Predictions of a model fitted to DFT for materials that may not exist

Within ML-r2SCAN+rVV10, La18Bi6Te2P3Se (space group R3m, #160) is found to have a predicted energy gap of 0.00 eV.
Ca2Ni3TiMn4 (space group Fm-3m) was studied in ML-r²SCAN, where its predicted energy gap equals 0.00 eV.
Sc2Pt7FeP3 (space group Pmn21, #31) was studied in ML-r²SCAN, where its predicted energy gap equals 0.00 eV.
Ba4Al3Si3GeN11 (space group Cmmm, #65) was studied in ML-r²SCAN, where its predicted energy gap equals 2.76 eV.